Output of a DFT surrogate for real and hypothetical materials (not simulated directly).

Task: estimate the ML-r2SCAN result for Rb2LiAl3F12 (P21/m).
Answer: conduction-band effective mass 0.57 m_e